Hf2Ti2Al3BiO14 in No. 2 by ML-r2SCANh (remark: without LO-TO splitting) => top zone-centre optical mode 842 cm^-1
Sr2ZrO4 in I4/mmm by ML-r2SCAN (remark: without LO-TO splitting) => top zone-centre optical mode 640 cm^-1
RuAu3P3 in I4/mmm by ML-r2SCAN (remark: without LO-TO splitting) => top zone-centre optical mode 446 cm^-1
Ag2CaGeO4 in No. 121 by ML-r2SCANh (remark: without LO-TO splitting) => top zone-centre optical mode 735 cm^-1
lithium copper chloride (Li7CuCl8) in No. 127 by ML-r2SCAN (remark: without LO-TO splitting) => top zone-centre optical mode 386 cm^-1
manganese scandium tantalum oxide (Mn2ScTaO6) in No. 1 by ML-r2SCAN+U (remark: without LO-TO splitting) => top zone-centre optical mode 763 cm^-1
Ba2MnTiO6 in R3m by ML-r2SCANh (remark: without LO-TO splitting) => top zone-centre optical mode 745 cm^-1
tantalum gold carbide (Ta4AuC2) in No. 194 by ML-r2SCAN (remark: without LO-TO splitting) => top zone-centre optical mode 664 cm^-1
Ca3Y3Sb2P4 in No. 189 by ML-r2SCAN+rVV10 (remark: without LO-TO splitting) => top zone-centre optical mode 333 cm^-1
FeF2·2H2O in No. 12 by ML-r2SCAN+U (remark: without LO-TO splitting) => top zone-centre optical mode 3499 cm^-1
SrPdP2O7 in No. 74 by ML-r2SCAN0 (remark: without LO-TO splitting) => top zone-centre optical mode 1257 cm^-1
TlUTe6 in R-3 by ML-r2SCAN+U (remark: without LO-TO splitting) => top zone-centre optical mode 169 cm^-1